To the reader: each result here is what a machine-learned model estimates the named functional would give, not a calculation or measurement. Some random noise has been added.

The short answer is that the surrogate r2SCAN dopant segregation energy for ScSb on Si(001) with a substitutional Ga atom at the interface (remark: an idealized interface) is -0.8 eV.
[surrogate r2SCAN] The segregation energy (dopant energy at the best interface site minus that inside the semiconductor) for one Ni atom in an interstitial position where WB meets Si(110) (remark: an idealized interface) is -1.50 eV.
In the case of one Pd atom in an interstitial position sitting between the Hf (hcp) film and the Ge(001) surface (remark: an idealized interface), the bulk-to-interface transfer energy (dopant energy at the best interface site minus that in the semiconductor) from surrogate r2SCAN is -2.3 eV.
Result for one Nb atom in an interstitial position at the buried interface of ZrSi2-covered Ge(111) (remark: an idealized interface), surrogate r2SCAN level, interface segregation energy (referenced to the dopant inside the semiconductor, negative if the best interface site attracts it): -2.41 eV.
Result for an interstitial C atom placed at the TiSb (relaxed from COD 1531830)-on-SiGe(001) interface (remark: an idealized interface), surrogate r2SCAN level, segregation energy (dopant energy at the best interface site minus that inside the semiconductor): about -3.3 eV.
The surrogate r2SCAN functional places the solute segregation energy (energy with the dopant at its preferred interface site less that with it in the semiconductor) for NiGe on SiGe(110) with the Se-on-Si substitution at the interface (remark: an idealized interface) at -2.05 eV.
Note on amorphous Zr0.6Tm0.4O1.54N0.17 on Si(001) with an interstitial Ni atom at the interface (remark: an idealized interface; a learned potential made the glass): segregation energy (best interface site versus semiconductor bulk, negative values favour pile-up) with surrogate r2SCAN is -1.6 eV.
Result for an extra Fe atom between lattice sites at the junction of Hf2Pd (relaxed from COD 1522586) and Si(001) (remark: an idealized interface), surrogate r2SCAN level, segregation energy (best interface site versus semiconductor bulk, negative values favour pile-up): about -3.2 eV.
In this work, the segregation energy (energy change on moving the dopant from inside the semiconductor to its most stable interface site) for Zn substituting for Si at the junction of EuSi2 and Si(110) (remark: an idealized interface) at the surrogate r2SCAN level is -2.32 eV.
For a system consisting of interstitial Mn at the junction of Pt7Cu and Si(110) (remark: an idealized interface), the surrogate r2SCAN segregation energy (best interface site versus semiconductor bulk, negative values favour pile-up) is about -1.6 eV.
